Neural-network predictions for possibly hypothetical materials:

| compound | symmetry | system | functional | remark | result |
|---|---|---|---|---|---|
| Ni5Au | #12 | (001) slab | ML-r²SCAN | - | surface energy γ 1.5 J/m^2 |
| Zr8ThN9 | P-3m1 | - | ML-r²SCAN | - | G 148 GPa |
| Pt(111) on LiGaO2(100) (β-NaFeO2 structure) | - | - | ML-r2SCAN+rVV10 with HSE06 band edges | - | barrier height Φ_Bn 2.3 eV |
| SiGe(100)/V3Rh interface | - | - | ML-r²SCAN | - | interface energy 0.6 J/m^2 |
| amorphous Ge–Mg–O–N (33.8 at.% Ge, 2.5 at.% Mg, 51 at.% O and 12.7 at.% N) | - | - | ML-r²SCAN | a learned potential made the glass | energy of formation -1.8 eV per atom |
| BiScO3/La0.5Bi0.5ScO3 on Ba0.5Sr0.5Hf0.25Sn0.75O3(001) | - | - | an ML model of a dielectric-dependent hybrid with spin–orbit coupling | this method failed a lab check | band offset CBM(La0.5Bi0.5ScO3) − CBM(BiScO3) 0.4 eV |
| Mo alloyed with Cd (T = 900 K) | - | - | ML-r²SCAN | - | grain boundary segregation free energy -1.0 eV |
| amorphous AsSbTeS (atomic ratio As:Sb:Te:S = 47:30:9:14) | - | - | ML-r2SCAN+D3 | a learned potential made the glass | energy of formation 0.0 eV per atom |
| Ca3Y2Pb3 | #193 | - | ML-r²SCAN | - | ω_p 1.2 eV |
| Cr | Im-3m | dilute In solute | ML-r²SCAN | - | enthalpy of solution from the pure element 1.2 eV |
| amorphous Sn60W33S7 oxide | - | - | ML-r2SCAN with HSE06's shift | a learned potential made the glass; this method failed a lab check | predicted Tauc gap energy E_T 3.7 eV |
| TaLa2C2 | Immm | (011) surface | ML-r²SCAN | - | workfunction 2.4 eV |
| Sn(SeO4)2 | #12 | - | ML-r2SCAN+rVV10 | - | hole mass 6 m₀ |
| AgP15 | #2 | Ga_{P} | ML-r2SCAN+rVV10 with HSE06 band edges | further charges may be stable | (0/-) acceptor level above the valence band 0.8 eV |
| LiGeS | #166 | - | ML-r²SCAN | - | incompressibility 44 GPa |
| RbMgMnSi2 | R-3m | - | ML-r²SCAN | - | incompressibility 36 GPa |
| amorphous Hf24.7Si4.7Ti4O66.7 | - | - | ML-r2SCAN+rVV10 | a learned potential made the glass | modulus of elasticity in tension 132 GPa |
| amorphous GaBCN (atomic ratio Ga:B:C:N = 30:29:30:11, ρ = 2.934 g/cm³) | - | - | ML-r²SCAN | a learned potential made the glass | static relative permittivity 14 |
| Mg3Ag2Zn9 | #71 | (100) slab | ML-r²SCAN | - | workfunction 4.2 eV |
| KScTe2 | #166 | temp. 300 K | ML-r2SCAN+rVV10 | - | isotopically pure lattice thermal conductivity 3 W/mK |
| Zr6Sc3C4 | #194 | - | ML-r²SCAN | - | predicted E_g 0.0 eV |
| FeSi(110) (P213) covered by Mg2GeO4(110) (Fd-3m) | - | - | ML-r2SCAN+rVV10 with HSE06 band edges | - | band offset VBM(Mg2GeO4) − VBM(FeSi) -3.1 eV |
| PaAsNi | #194 | - | ML-r²SCAN | - | ΔE_f -0.9 eV per atom |
| MoF5 | C2/c | - | ML-r2SCAN+U+rVV10 | - | hole mass 15 m₀ |